Neural-network predictions for known or invented materials:

ML-r2SCAN, with HSE06's ε∞ run on PbHfTiSnO₆ (R3m) finished: static dielectric constant κ = 75
ML-r2SCAN+rVV10 run on nickel dioxide (NiO₂) (C2/c), temp. 300 K finished: isotopically pure κph = 90 W/(m K)